Estimated by a model fitted to DFT

We ran ML-r²SCAN+rVV10 on Ga₂O₃(011̄2) (R3̄c) with a Ru(101̄0) (P6₃/mmc) overlayer (remark: this method failed a lab check: work of separation) and found that its work of separation is 2.06 J/m².

When Fm-3m Au(111) on P63/mmc ScAl3C3(0001) is calculated with ML-r²SCAN+rVV10 (remark: this method failed a lab check: work of separation), the work of separation is 1.85 J/m².

We ran ML-r²SCAN+rVV10 on ScAlO₃(100) (Pnma) with a V₃Ge(100) (Pm3̄n) overlayer (remark: this method failed a lab check: work of separation) and found that its work of separation is 2.2 J/m².

When Ni₂B(101) (I4/mcm) with a ZrC(100) (Fm3̄m) overlayer is calculated with ML-r²SCAN+rVV10, the work of separation is 3.5 J/m².

When TaC(100) (Fm3̄m) with a NbN(101̄0) (P6̄m2) overlayer is calculated with ML-r²SCAN+rVV10, the work of separation is 1.34 J/m².

We ran ML-r²SCAN+rVV10 on IrGe(001) (Pnma) with a CoAl(100) (Pm3̄m) overlayer and found that its work of separation is 4.38 J/m².

When NaBr(110) (Fm3̄m) with a ScF₃(110) (Pm3̄m) overlayer is calculated with ML-r²SCAN+rVV10, the work of separation is 0.79 J/m².